Machine-learning estimates, not calculations

We ran ML-estimated r2SCAN+rVV10 on a Zn₃Mo₂O₉(102̄) [P2₁/m]/cadmium sulfide (112̄0) [P6₃mc] junction and found that its ideal work of separation (W_sep) is 0.5 J/m².
When a cobalt aluminide (110) [Pm3̄m]/NbRu(111) [P4/mmm] junction is calculated with ML-estimated r2SCAN+rVV10, the ideal work of separation (W_sep) is 4.45 J/m².
We ran ML-estimated r2SCAN+rVV10 on Fm-3m ThN(100) on Fm-3m ZrB12(110) and found that its ideal work of separation (W_sep) is 3.02 J/m².
When a BaHfN₂(001) [P4/nmm]/zinc rhodium oxide (100) [Fd3̄m] junction is calculated with ML-estimated r2SCAN+rVV10, the ideal work of separation (W_sep) is 2.58 J/m².